Machine-learning estimates, not calculations

surrogate hybrid DFT (HSE06) predicts that Sn on Hf's site next to interstitial Na in monoclinic HfO2 in P21/c has a binding energy (positive if they attract) (between neutral defects) of 1.19 eV.